compound  space group  method  electron band mass [m0]
AgInI2  I4/mcm, no. 140  ML-r2SCAN+rVV10  0.31
indium arsenate (InAsO4)  Cc, no. 9  ML-r2SCAN  0.34
Ni2O(SO4)  I4_1/amd, no. 141  ML-r2SCAN+U  8.1
Ba2YTaS6  R-3m, no. 166  ML-r2SCAN+rVV10  0.32
C3H10Mn2Cl2Se2  Cmc2_1, no. 36  ML-r2SCAN+rVV10  5.6
Sr4SnSe5  I4, no. 79  ML-r2SCAN+rVV10  0.37
KAc6Mn4W2O20  P3m1, no. 156  ML-r2SCAN+U  3.2
NaZr3Sn3AsS14  Pmn21  ML-r2SCAN+rVV10  0.83
Ni(H2PO2)2·6H2O  C2/c  ML-r2SCAN+rVV10  34
Sr3FeSe3S  P-62m, no. 189  ML-r2SCAN+rVV10  8.1
C4H2Cl2O2STl2  P2_1/c, no. 14  ML-r2SCAN+rVV10  1.85
NaLi3NpW3O8  C2/c, no. 15  ML-r2SCAN  9.9